Properties predicted by machine learning (not simulated directly)

When a (110)-oriented RuTa11Zn24 surface (space group C2) is calculated with ML-r²SCAN, the specific surface energy is 1.96 J m⁻².
We ran ML-r²SCAN on Hf2NTaTi2 (space group P-3m1) and found that its formation energy per atom is -0.63 eV/atom.
We ran ML-r2SCAN+rVV10 on P63/mmc Mg(0001) on I-42d AgGaS2(110) (remark: this method failed a lab check) and found that its interface separation energy is 1.05 J m⁻².
When glassy AlWOxNy (Al:W = 54:46, O:N = 49:51) is calculated with ML-r2SCAN+rVV10 (remark: a learned potential made the glass), the volumetric mass density is 6.11 g cm⁻³.